{"formula": "LaRh", "sg": "R-3, #148", "xc": "ML-DFT-r2SCAN", "shear modulus [GPa]": 18}